Estimates, from a fitted model

# ML-estimated shear modulus [GPa]; ML-estimated coefficient of thermal conductivity [W/(m K)]; ML-estimated Debye θ [K]
C1 Ge2 S1: 27.7 13.3 290
Dy2FeSi4O12: 56 2.94 500
Al2 Ba1 O7 Sm2: 99 3.16 530
Ir2 Sb1: 68 11.0 230
In4SbAs3: 26.8 8.0 230
B1 Co4 Sm1: 67 17.4 390
Al1 Mg2: 22.1 63 400
PrP2Rh2C (I4/mmm): 73 9.7 360
Ag9 Ce2 Mn3 P7: 34.6 0.95 240
Ba5 Bi6 O14 (Cmc21, orthorhombic): 23.6 1.38 220
Co2Si0.2Ge0.8C: 89 9.9 460
Al1 C1 Li2 (P63/mmc, hexagonal): 54 24.0 690
Mg3 S2: 30.5 16.3 450
In3FeO6: 69 8.9 450
Cu1 Rb1 Sb1: 15.6 3.20 200
CuSrInSe3: 21.1 0.87 210
Fe1 Nd1 S3: 36.7 1.55 310
SiC1.017B0.0147Ga0.0003: 184 195 1100